Surrogate-model predictions

crystal  theory  remark  work of separation per unit area [J/m²]
I4/mmm La₂BiO₂(101) on Pnnm CaBr₂(100)  ML-estimated r2SCAN+rVV10  this method failed a lab check: work of separation  0.64
Pm-3m TbZn(100) on Pnma NdBO₃(101)  ML-estimated r2SCAN+rVV10  this method failed a lab check: work of separation  1.81
P42/mnm RuO2(100) on Pnma LaGaO3(001)  ML-estimated r2SCAN+rVV10  this method failed a lab check: work of separation  2.39
Pnma LaFeO₃(110) on R-3 La₄Ti₃O₁₂(0001)  ML-estimated r2SCAN+rVV10  -  1.49
I4/mcm Hf2Ge(211) on Im-3m Cr(100)  ML-estimated r2SCAN+rVV10  -  2.97
Pm-3m YZn(100) on P6₃/mmc Tm(10-11)  ML-estimated r2SCAN+rVV10  -  2.59
P6₄22 TaSi₂(0001) on P6₃mc CdS(0001)B  ML-estimated r2SCAN+rVV10  this method failed a lab check: work of separation  1.52
I4/m Zr₅Te₄(110) on Pm-3m ScPd₃(100)  ML-estimated r2SCAN+rVV10  -  2